Approximate values from a learned model for real and hypothetical materials

[ML-r2SCAN+rVV10 and r2SCAN] SrLaCuTe2Se [Cmcm]: electron effective mass including polaronic renormalisation = 0.73 m_0
[ML-r2SCAN+rVV10 and r2SCAN] KTlCl4 [I41/a]: electron effective mass including polaronic renormalisation = 1.78 m_0
[ML-r2SCAN] Ag3SbS4 [Pmn21]: electron effective mass including polaronic renormalisation = 0.144 m_0
[ML-r2SCAN] Na3Sb [Fm-3m]: electron effective mass including polaronic renormalisation = 0.139 m_0
[ML-r2SCAN] PbBi8Ge5O24 [I-4]: electron effective mass including polaronic renormalisation = 4.6 m_0
[ML-r2SCAN] BaGd2Si3O10 [P21/m]: electron effective mass including polaronic renormalisation = 12.3 m_0
[ML-r2SCAN] LaFO3 [Ama2]: electron effective mass including polaronic renormalisation = 6.5 m_0
[ML-r2SCAN] Ba4Zn3F14 [P-62m]: electron effective mass including polaronic renormalisation = 1.67 m_0
[ML-r2SCAN] Li3PS4 [I-42m]: electron effective mass including polaronic renormalisation = 0.95 m_0
[ML-r2SCAN+rVV10 and r2SCAN] Na2Sn2O3 [Pnma]: electron effective mass including polaronic renormalisation = 1.24 m_0
[ML-r2SCAN+rVV10 and r2SCAN] MgCr2V2S8 [Imm2]: electron effective mass including polaronic renormalisation = 1.88 m_0
[ML-r2SCAN+rVV10 and r2SCAN] Ge2P2S6 [R-3]: electron effective mass including polaronic renormalisation = 1.18 m_0
[ML-r2SCAN] AcB2O4Br [P-1]: electron effective mass including polaronic renormalisation = 1.96 m_0
[ML-r2SCAN] BaGeN2 [I-42d]: electron effective mass including polaronic renormalisation = 0.65 m_0
[ML-r2SCAN+rVV10 and r2SCAN] La2TeS2 [Immm]: electron effective mass including polaronic renormalisation = 0.85 m_0
[ML-r2SCAN+rVV10 and r2SCAN] SnPtS2 [Cmcm]: electron effective mass including polaronic renormalisation = 0.47 m_0